Compound  Functional  Remark  Result
Cr2O3 (0001)/Nb2O5 (001) stack, fit 2  ML-r2SCAN+rVV10 with HSE06 band edges  -  valence band discontinuity ΔEv (positive if higher in Cr2O3) 1.62 eV
Pm-3m KZnF3(110) on I-42d CuInS2(101)  ML-r2SCAN+rVV10 with HSE06 band edges  -  valence band discontinuity ΔEv (positive if higher in KZnF3) -3.65 eV
InGaO3 (11-20)/Cu3VS4 (110) stack  ML-r2SCAN+rVV10 with HSE06 band edges  -  valence band discontinuity ΔEv (positive if higher in InGaO3) -2.05 eV
RbF (100)/SnF4 (001) stack  ML-r2SCAN+rVV10 with HSE06 band edges  -  valence band discontinuity ΔEv (positive if higher in RbF) 4.07 eV
I-42m Cu2CdSnTe4(001) on F-43m SiC(110)  ML-r2SCAN+rVV10 with HSE06 band edges  -  valence band discontinuity ΔEv (positive if higher in Cu2CdSnTe4) 1.43 eV
SnO2 (100)/GaP (100) stack  ML-r2SCAN+rVV10 with HSE06 band edges  -  valence band discontinuity ΔEv (positive if higher in SnO2) -2.65 eV
Mg2Si (110)/Bi2TeSe2 (0001) (R3m) stack  ML-r2SCAN+rVV10 with HSE06 band edges  -  valence band discontinuity ΔEv (positive if higher in Mg2Si) 1.05 eV
P63/mmc Al5C3N(0001) on Fd-3m ZnAl2O4(100)  ML-r2SCAN+rVV10 with HSE06 band edges  -  valence band discontinuity ΔEv (positive if higher in Al5C3N) 3.12 eV
Cmce BaB2Se6(001) on I4/mmm Ca4Sb2O(001), fit 2  ML-r2SCAN+rVV10 with HSE06 band edges  -  valence band discontinuity ΔEv (positive if higher in BaB2Se6) -1.80 eV
NaF (100)/GaSb (110) stack  ML-r2SCAN+rVV10 with HSE06 band edges  -  valence band discontinuity ΔEv (positive if higher in NaF) -5.12 eV
AgAlS2 (101)/orthorhombic SrZrO3 (010) stack, fit 2  ML-r2SCAN+rVV10 with HSE06 band edges  -  valence band discontinuity ΔEv (positive if higher in AgAlS2) 1.86 eV
SnSe (010) (Cmcm)/InSe (0001) (P-6m2) stack  ML-r2SCAN+rVV10 with HSE06 band edges  -  valence band discontinuity ΔEv (positive if higher in SnSe) 1.20 eV
CaMgC2O6 (21-34)/tetragonal BaTiO3 (210) stack  ML-r2SCAN+rVV10 with HSE06 band edges  -  valence band discontinuity ΔEv (positive if higher in CaMgC2O6) -1.48 eV
BaS (100)/ZrSe2 (0001) stack  ML-r2SCAN+rVV10 with HSE06 band edges  -  valence band discontinuity ΔEv (positive if higher in BaS) 0.17 eV
F-43m ScPdSb(110) on Pc Ag2ZnSiS4(010)  ML-r2SCAN+rVV10 with HSE06 band edges  -  valence band discontinuity ΔEv (positive if higher in ScPdSb) 2.06 eV
BaTiSi3O9 (0001)/Pd3P2S8 (0001) stack  ML-r2SCAN+rVV10 with HSE06 band edges  -  valence band discontinuity ΔEv (positive if higher in BaTiSi3O9) -0.85 eV
R-3 Ba2BiSbO6(01-12) on P63/mmc InSe(0001)  ML-r2SCAN+rVV10 with HSE06 band edges  -  valence band discontinuity ΔEv (positive if higher in Ba2BiSbO6) 1.05 eV
RbO (011)/Al5C3N (0001) stack  ML-r2SCAN+rVV10 with HSE06 band edges  -  valence band discontinuity ΔEv (positive if higher in RbO) 1.12 eV
Ba3As2O8 (01-12)/trigonal SiO2 (01-11) stack  ML-r2SCAN+rVV10 with HSE06 band edges  -  valence band discontinuity ΔEv (positive if higher in Ba3As2O8) 1.11 eV
NdPO4 (011)/Nb2O5 (100) stack  ML-r2SCAN+rVV10 with HSE06 band edges  4f levels left out  valence band discontinuity ΔEv (positive if higher in NdPO4) 0.01 eV
Y2Si2O7 (110)/Zn2SnO4 (100) [spinel (110)] stack, fit 2  ML-r2SCAN+rVV10 with HSE06 band edges  -  valence band discontinuity ΔEv (positive if higher in Y2Si2O7) -0.93 eV
AgGaS2 (103)/AlInP2 (100) [zincblende (110)] stack, fit 2  ML-r2SCAN+rVV10 with HSE06 band edges  -  valence band discontinuity ΔEv (positive if higher in AgGaS2) -0.38 eV
CuInS2 (103)/BaSnO3 (100) stack  ML-r2SCAN+rVV10 with HSE06 band edges  -  valence band discontinuity ΔEv (positive if higher in CuInS2) 1.82 eV
RbCl (100)/Sc2O2S (0001) stack, fit 2  ML-r2SCAN+rVV10 with HSE06 band edges  -  valence band discontinuity ΔEv (positive if higher in RbCl) -1.92 eV
F-43m ScPtSb(110) on F-43m SiC(100)  ML-r2SCAN+rVV10 with HSE06 band edges  -  valence band discontinuity ΔEv (positive if higher in ScPtSb) 1.93 eV
Tl2O (0001)/BaAl2O4 (0001) stack, fit 2  ML-r2SCAN+rVV10 with HSE06 band edges  -  valence band discontinuity ΔEv (positive if higher in Tl2O) 1.90 eV
SiS2 (010)/CsBr (110) stack  ML-r2SCAN+rVV10 with HSE06 band edges  -  valence band discontinuity ΔEv (positive if higher in SiS2) -0.70 eV
BaAgP (0001)/Se (10-10) stack  ML-r2SCAN+rVV10 with HSE06 band edges  -  valence band discontinuity ΔEv (positive if higher in BaAgP) 0.79 eV
Bi2Al4O9 (010)/Lu2O3 (100) stack  ML-r2SCAN+rVV10 with HSE06 band edges  -  valence band discontinuity ΔEv (positive if higher in Bi2Al4O9) 0.15 eV
F-43m InSb(110) on P21/c La2Si2O7(011)  ML-r2SCAN+rVV10 with HSE06 band edges  -  valence band discontinuity ΔEv (positive if higher in InSb) 2.69 eV
Cu3TaSe4 (110)/GaSb (110) stack  ML-r2SCAN+rVV10 with HSE06 band edges  -  valence band discontinuity ΔEv (positive if higher in Cu3TaSe4) -0.95 eV
Sr2ZnN2 (001)/SrS2 (112) stack, fit 3  ML-r2SCAN+rVV10 with HSE06 band edges  -  valence band discontinuity ΔEv (positive if higher in Sr2ZnN2) 0.36 eV